Predictions of a model fitted to DFT for real and hypothetical materials

- YMn2Ru2 (I4/mmm): ML-r²SCAN B$_0$ 123 GPa